# Approximate values from a learned model for real and hypothetical materials (not first-principles results)

ML-r²SCAN run on trigonal CsN3Zr2 (P-3m1), neutral missing N atom (V_N), nitrogen chemical potential at its upper limit finished: formation energy = 3.2 eV
ML-r²SCAN run on monoclinic SrSiO3 (strontium metasilicate) (C2/c), neutral missing O atom (V_O), oxygen chemical potential at its upper limit finished: formation energy = 5.8 eV
ML-r²SCAN run on orthorhombic O7Sc3Ta (Amm2), neutral missing O atom (V_O), oxygen chemical potential at its upper limit finished: formation energy = 6.1 eV
ML-r²SCAN run on monoclinic GaN4Ti3 (Pm), neutral missing N atom (V_N), nitrogen chemical potential at its upper limit finished: formation energy = 2.1 eV
ML-r²SCAN run on hexagonal Ag5Cu (P6/mmm), neutral missing Cu atom (V_Cu), copper chemical potential at its upper limit finished: formation energy = 0.4 eV
ML-r²SCAN run on monoclinic AsNbS5 (C2/c), neutral missing As atom (V_As), arsenic chemical potential at its upper limit finished: formation energy = 1.7 eV
ML-r²SCAN run on triclinic Ba3BiLa3O9 (P-1), neutral missing O atom (V_O), oxygen chemical potential at its upper limit finished: formation energy = 4.6 eV
ML-r²SCAN run on hexagonal O11Sb4Sr (P6322), neutral missing Sb atom (V_Sb), antimony chemical potential at its upper limit finished: formation energy = 11.2 eV
ML-r2SCAN+rVV10 run on cubic Bi3In4Sb (Fm-3m), neutral missing In atom (V_In), indium chemical potential at its upper limit finished: formation energy = 0.5 eV
ML-r²SCAN run on monoclinic Be2MgSe4Zn (C2), neutral missing Se atom (V_Se), selenium chemical potential at its upper limit finished: formation energy = 4.1 eV
ML-r²SCAN run on monoclinic O4Tl2V (P21/m), neutral missing vanadium atom (Va_V), vanadium chemical potential at its upper limit finished: formation energy = 11.0 eV
ML-r²SCAN run on rhombohedral O6Ti3V (R-3), neutral missing O atom (Va_O), oxygen chemical potential at its upper limit finished: formation energy = 6.1 eV